Ag(001) on La-ended La2SiO5(010) (X1 oxyorthosilicate structure) by ML-r2SCAN+rVV10 with HSE06 band edges => electron barrier 2.52 eV
Ge<sub>2</sub>N<sub>4</sub>Ti (space group R-3m) by ML-DFT-HSE06 => estimated band gap 2.12 eV